Output of a DFT surrogate.

ML-r2SCAN+rVV10 run on Cl6 Ir1 Na1 Rb2 (P3̄m1), temp. 300 K finished: isotopically pure lattice thermal conductivity = 0.69 W/(m K)
ML-r2SCAN+rVV10 run on LiInSb4 (C2), temperature: 300 finished: mean lattice thermal conductivity with one isotope of each element at 300 K by the Boltzmann equation in r2SCAN = 1.66 W/(m K)
ML-r2SCAN+rVV10 run on ordered Mg₀.₅Zn₀.₅Se (Pmn2₁) finished: mean lattice thermal conductivity with one isotope of each element at 300 K by the Boltzmann equation in r2SCAN = 13.1 W/(m K)
ML-r²SCAN run on Ag1 N1 O5 Sn1 (C2/c), temp. 300 K finished: isotopically pure lattice thermal conductivity = 1.37 W/(m K)
ML-r2SCAN+rVV10 run on Zn2Sn2Sb3As (C2), at 300 K finished: isotopically pure lattice thermal conductivity = 11.1 W/(m K)
ML-r2SCAN+rVV10 run on Be1 Sr1 Te2 (Pmn2₁), temp. 300 K finished: isotopically pure lattice thermal conductivity = 2.31 W/(m K)
ML-r2SCAN+rVV10 run on Au4 Ba2 S8 Si1 Sn1 (Imma), temp. 300 K finished: isotopically pure lattice thermal conductivity = 0.77 W/(m K)
ML-r2SCAN+rVV10 run on MgSiO3 (R-3) finished: mean lattice thermal conductivity with one isotope of each element at 300 K by the Boltzmann equation in r2SCAN = 28.3 W/(m K)